These calculated values have been blurred a little, so none is exact

approximate HSE06 run on Si, germanium–carbon defect pair (Ge_Si–C_i) finished: acceptor level (0/-) above E_v = 1.01 eV
approximate HSE06 run on zinc-blende SiGe, vacant silicon site (Va_Si), an ordered alloy (remark: at or just beyond a band edge in HSE06) finished: double donor level (2+/+) above E_v = 0.14 eV
approximate HSE06 run on rhombohedral LaAlO3 [R-3c], N on O's site next to a vacancy of O finished: donor level (+/0) above E_v = 3.46 eV
approximate HSE06 run on corundum (Al2O3), carbon–hydrogen defect pair (C_O–H_i) (remark: the host may rearrange around C_O–H_i(-3)) finished: transition level (-/3-) above E_v = 8.17 eV